Surrogate-model predictions

According to ML-estimated r²SCAN+rVV10, a film of SrHg (110) on hafnium carbide (100) has a work of separation of 1.5 J/m².

At the ML-estimated r²SCAN+rVV10 level, magnesium (0001) in contact with TaN-terminated ditantalum nitride (11−21) (remark: this method has passed no lab check, and failed one on pairs that react) shows a work of separation of 2.5 J/m².

At the ML-estimated r²SCAN+rVV10 level, a film of tungsten carbide (10-10) on titanium disilicide (111) (Fddd) shows a work of separation of 3 J/m².

According to ML-estimated r²SCAN+rVV10, a film of lithium (110) on ditantalum nitride (10-10) has a work of separation of 2.5 J/m².

According to ML-estimated r²SCAN+rVV10, a film of titanium disilicide (010) (Fddd) on CaAgP (10-10) (remark: this method failed a lab check: work of separation) has a work of separation of 2 J/m².

According to ML-estimated r²SCAN+rVV10, a film of lithium arsenide (0001) on gallium antimonide (111)A has a work of separation of 1.1 J/m².

According to ML-estimated r²SCAN+rVV10, a film of Ti2AlN (0001) on niobium diselenide (0001) has a work of separation of 3.1 J/m².

According to ML-estimated r²SCAN+rVV10, sodium (110) in contact with magnesium fluoride (110) (remark: this method failed a lab check: a work of adhesion's change between two substrates) has a work of separation of 0.5 J/m².

At the ML-estimated r²SCAN+rVV10 level, I4/mmm SrGa4(112) on P6/mmm ZrB2(10-11) shows a work of separation of 2.1 J/m².

At the ML-estimated r²SCAN+rVV10 level, a film of tantalum arsenide (001) on ditungsten carbide (010) shows a work of separation of 4.7 J/m².

According to ML-estimated r²SCAN+rVV10, a film of cadmium diarsenide (100) on BaMg2Sb2 (0001) has a work of separation of 0.8 J/m².

According to ML-estimated r²SCAN+rVV10, P63/mmc PdTe(10-10) on R-3m RbHoS2(10-14) (remark: this method failed a lab check: work of separation) has a work of separation of 0.4 J/m².

At the ML-estimated r²SCAN+rVV10 level, a film of Ti2GaN (0001) on Zr5Te4 (100) shows a work of separation of 2 J/m².

According to ML-estimated r²SCAN+rVV10, a film of lutetium pyrosilicate (010) on lead sulfide (100) has a work of separation of 1.1 J/m².

At the ML-estimated r²SCAN+rVV10 level, I4/mmm VNi3(101) on Pnma Ir2Si(001) shows a work of separation of 5.6 J/m².

According to ML-estimated r²SCAN+rVV10, I4/mmm La2BiO2(103) on P-3m1 CaMg2Sb2(0001) (remark: this method failed a lab check: work of separation) has a work of separation of 1 J/m².